Compound	Space group	Case	Theory	Remark	Result
orthorhombic MnGe	Amm2	-	ML-r2SCAN	-	formation energy -0.1 eV/atom
AlAs0.1875Sb0.8125/In0.25Al0.75As0.75Sb0.25 heterojunction, coherently strained to (110)-oriented Al0.25Ga0.75Sb	-	-	ML-HSE06+SOC	this method failed a lab check	VBO (AlAs0.1875Sb0.8125 − In0.25Al0.75As0.75Sb0.25) 0.1 eV
tetragonal RbGaS2	I4/mcm	T = 300 K	ML-r²SCAN+rVV10	-	κ_lat without phonon-isotope scattering 4 W m⁻¹ K⁻¹
Ca3YAg4Au3	P-31m	-	ML-r2SCAN	-	bulk modulus B_0 61 GPa
CsAlBr4	Pnma	-	ML-r2SCAN	-	static dielectric constant κ 5.6
Pd2Ga/3C-SiC (110) stack	-	-	ML-r2SCAN	-	interface energy 2.0 J/m^2
Sr4Ca2As3N9	P-421c	-	ML-G0W0 with spin-orbit coupling	-	estimated energy gap 3.9 eV
SrZrO3/La0.5Y0.5LuO3 heterojunction, coherently strained to (001)-oriented PbHf0.75Sn0.25O3	-	-	an ML model of a dielectric-dependent hybrid+SOC	this method failed a lab check	VBO (SrZrO3 − La0.5Y0.5LuO3) -0.9 eV
(105) tetragonal La4MgAg5 surface	P4/mmm	-	ML-r2SCAN	-	energy of hydrogen adsorption with the regularized-restored SCAN (r²SCAN) functional -0.8 eV
C15H12Cl2N2	P-1	-	ML-r²SCAN+rVV10	-	shear modulus μ 4.8 GPa
(001) triclinic ordered Ge0.75Si0.25O2 surface	P-1	-	ML-r²SCAN+rVV10	-	γ_surf 1.2 J/m^2
a-Te-Lu-Sc-O (cation ratio Te:Lu:Sc = 56:25:19)	-	-	ML-r2SCAN	a learned potential made the glass	static dielectric constant 16
(110) orthorhombic Be4AlSbSe4 surface	Cmc21	-	ML-r2SCAN	-	E_vac − E_VBM 5.6 eV
O-terminated PtCoO2 (0001) (delafossite type) covered by Ti (0001)	-	-	ML-r²SCAN+rVV10	this method failed a lab check	work of separation 6.1 J/m^2
Ba0.5Pb0.5Zr0.25Hf0.75O3/LaGa0.75Sc0.25O3 on PbTiO3(001)	-	-	an ML model of a dielectric-dependent hybrid+SOC	this method failed a lab check	VBO (Ba0.5Pb0.5Zr0.25Hf0.75O3 − LaGa0.75Sc0.25O3) 0.6 eV
rhombohedral CuGaO2 (01-12) with a monoclinic SrNb2O6 (101) overlayer	-	-	ML-r²SCAN+rVV10 with HSE06 band edges	-	VBO (SrNb2O6 − CuGaO2) -2.6 eV
orthorhombic Lu2NiO4	Pnma	-	ML-r²SCAN+U	-	bulk modulus B_0 142 GPa
Lu3Si5/α-Ga2O3 (11-20) stack	-	-	ML-r2SCAN	-	interface energy -4.7 J/m^2
tetragonal SrLaMgSbO6	I-4m2	-	ML-r2SCAN	-	conduction-band effective mass 0.5 m_0
a-Si-Al-Y-O (cation ratio Si:Al:Y = 69:23:8)	-	-	ML-r2SCAN	a learned potential made the glass	formation energy -3.0 eV/atom
Au3Ta gate on HfSiO4	-	-	ML-r2SCAN	a learned potential made the glass; this method failed a lab check	effective work function (EWF) 4.7 eV
tetragonal NbPd3 (112)/cuprite Cu2O (111) contact	-	-	ML-r²SCAN+rVV10 with HSE06 band edges	this method failed a lab check	barrier height Φ_Bn 0.8 eV
orthorhombic BaZnF4 (110) covered by rhombohedral CrCl3 (0001)	-	-	ML-r²SCAN+rVV10	this method failed a lab check	work of separation 0.2 J/m^2
hexagonal RbMgCl3	P63/mmc	-	ML-r²SCAN and r²SCAN+rVV10	-	static dielectric constant κ 7
triclinic Ca2GdRuO6	P-1	-	ML-r2SCAN	-	shear modulus μ 67 GPa
cubic BaS	Fm-3m	neodymium substituting for barium	ML-r²SCAN+rVV10 with HSE06 band edges	further charges may be stable; 4f levels left out	charge-state transition level (0/+) referenced to the VBM 3.0 eV
Ag2ZnGeSe4	Pmn21	neutral Se vacancy, Se-rich	ML-r²SCAN+rVV10	-	formation enthalpy 1.7 eV
a-Al-Hf-Y-O (cation ratio Al:Hf:Y = 55:35:10)	-	-	ML-r²SCAN with HSE06's shift	a learned potential made the glass; this method failed a lab check	estimated E_Tauc 5.8 eV
amorphous Si53Al19Mg18Zr10 oxynitride with 43% N	-	-	ML-r²SCAN+rVV10	a learned potential made the glass	Young's modulus (Y) 152 GPa
amorphous Zn57Al32In8Si3 oxide	-	-	ML-r²SCAN+rVV10	a learned potential made the glass	Young's modulus (Y) 104 GPa
C8H8Br2MnN2S2	C2/c	(010) surface, from the bulk band edges	ML-r²SCAN+rVV10	-	E_vac − E_VBM 5.4 eV
tetragonal Sc5Co2Ge	I4/mcm	-	ML-r2SCAN	-	shear modulus μ 28 GPa